Rough figures, taken from calculations and perturbed at random

approximate HSE06 run on zinc-blende InP, N atom occupying a P site next to a V_P vacancy finished: ε(+3/+1) referenced to the valence band edge = 0.31 eV